Estimated by a model fitted to DFT

ML-estimated HSE06 gives Be on Hf's site next to Ca on Hf's site in monoclinic HfO2 (P21/c) a binding energy (positive if they attract) (Be_Hf(-2) + Ca_Hf(-2) → Be_Hf–Ca_Hf(-4)) of -0.43 eV.